Surrogate-model predictions

We ran ML-predicted r2SCAN+rVV10 on tantalum oxynitride (111̄) [P2₁/c] on CdZnTe₂(100) [P4̄m2] [zincblende (110)] and found that its work of interfacial separation is 0.42 J/m^2.
When Nb₃Te₄(101̄0) [P6₃/m] on strontium molybdate (001) [I4₁/a] is calculated with ML-predicted r2SCAN+rVV10 (remark: this method failed a lab check: work of separation), the work of interfacial separation is 0.95 J/m^2.
We ran ML-predicted r2SCAN+rVV10 on I4/mmm MoSi2(101) on Pnma BaI2(101) (remark: this method failed a lab check: work of separation) and found that its work of interfacial separation is 0.56 J/m^2.
We ran ML-predicted r2SCAN+rVV10 on copper dialuminide (101) [I4/mcm] on copper(100) [Fm3̄m] and found that its work of interfacial separation is 2.99 J/m^2.
When P-3m1 La2O2Se(0001) on Fm-3m MnS(100) is calculated with ML-predicted r2SCAN+rVV10, the work of interfacial separation is 1.08 J/m^2.
When yttrium sesquicarbide (100) [I4̄3d] on germanium telluride (100) [Fm3̄m] is calculated with ML-predicted r2SCAN+rVV10 (remark: this method failed a lab check: work of separation), the work of interfacial separation is 1.58 J/m^2.
We ran ML-predicted r2SCAN+rVV10 on AgMg(110) on PbWO4(001) (scheelite structure) (remark: this method failed a lab check: a work of adhesion's change between two substrates) and found that its work of separation (WoS) is 0.88 J/m^2.
We ran ML-predicted r2SCAN+rVV10 on titanium carbide (100) [Fm3̄m] on YGe₃(010) [Cmcm] and found that its work of interfacial separation is 2.28 J/m^2.
When LaRh₂(100) [Fd3̄m] on Hf₅Si₃(101̄0) [P6₃/mcm] is calculated with ML-predicted r2SCAN+rVV10, the work of interfacial separation is 3.94 J/m^2.
When Pm-3m Cu3Au(111) on Fm-3m Ir2P(100) is calculated with ML-predicted r2SCAN+rVV10, the work of interfacial separation is 3.85 J/m^2.
We ran ML-predicted r2SCAN+rVV10 on Ni₃Sn₄(100) [C2/m] on BaPd(010) [Cmcm] and found that its work of interfacial separation is 1.64 J/m^2.
When lithium(110) on top of Al-terminated vanadium aluminum carbide (0001) (211 MAX structure) is calculated with ML-predicted r2SCAN+rVV10 (remark: this method has passed no lab check, and failed one on pairs that react), the work of separation (WoS) is 1.82 J/m^2.
We ran ML-predicted r2SCAN+rVV10 on molybdenum monocarbide (101̄0) [P6̄m2] on indium vanadate (011) [Cmcm] (remark: this method failed a lab check: work of separation) and found that its work of interfacial separation is 1.29 J/m^2.
We ran ML-predicted r2SCAN+rVV10 on pentatungsten trisilicide (101) [I4/mcm] on Zr₃O(101̄1) [R3̄c] and found that its work of interfacial separation is 3.77 J/m^2.
When chromium(110) on top of Si-terminated pentatungsten trisilicide (110) (W5Si3 structure) is calculated with ML-predicted r2SCAN+rVV10 (remark: this method has passed no lab check, and failed one on pairs that react), the work of separation (WoS) is 3.62 J/m^2.
When Ga(010) on WO3(010) (monoclinic tungsten trioxide structure) is calculated with ML-predicted r2SCAN+rVV10 (remark: this method failed a lab check: a work of adhesion's change between two substrates), the work of separation (WoS) is 0.73 J/m^2.